Learned estimates of DFT results for known or invented materials (not simulated directly).

With ML-r²SCAN+rVV10, we obtain for the (100) surface of NaBiP2S6 in P21 a surface energy of 0.26 J/m².
With ML-HSE06+SOC, we obtain for In0.6875Al0.0625Ga0.25As0.6875P0.3125/In0.8125Al0.0625Ga0.125As on InP(001) (remark: this method failed a lab check) a hole barrier from the first layer into the second of -0.19 eV.